Within ML-r2SCAN, orthorhombic Ca2Au3Sn(101) (Imma) is found to have a work function of 3.45 eV.